# Properties predicted by machine learning for materials that may not exist

At the ML-PBEsol level, Co4 Ga3 Mn1 (#47) shows a phonon-limited resistivity at 300 K of 19.3 μΩ cm.
At the ML-r²SCAN+rVV10 level, BaPd(010) on top of Ba2SnO4(001) (remark: this method failed a lab check) shows a work of separation of 0.58 J/m².
According to ML-r2SCAN, the (110) surface of Hf4ZnCo (I422) has a work function of 3.61 eV.
According to ML-HSE06, O3 S1 Sc1 Ta1 (#14) has a predicted band gap of 2.88 eV.
At the ML-r2SCAN level, H6 Na1 Ru1 Y1 (#216) shows a predicted band gap of 2.86 eV.
According to ML-r2SCAN, La in Ta at 600 K has a free energy of segregation to grain boundaries of -1.35 eV.
According to ML-r2SCAN, the Ag3 Ru1 Zn2 (001) surface (#123) has a work function of 4.02 eV.
At the ML-r2SCAN level, Sc6 Zn7 (#166) shows a plasma frequency of 3.19 eV.